Estimated by a model fitted to DFT

crystal; symmetry; system; functional; result
α-Al2O3; R-3c; S on O's site next to interstitial Cu; surrogate DFT-HSE06; pair binding energy (positive = bound) for Fermi energy at mid-gap 0.58 eV
HfO4Zr; Pc; Hf-on-O antisite defect next to a Zr vacancy (Hf_O–V_Zr), an ordered alloy; estimated DFT-HSE06; pair binding energy (positive = bound) for (Hf_O–V_Zr) (q = -5) formed from Hf_O (q = -1) + V_Zr (q = -4) 1.21 eV